NbCrN on AlAs(001) was studied in ML-DFT (r2SCAN), where its interface energy equals 0.5 J/m².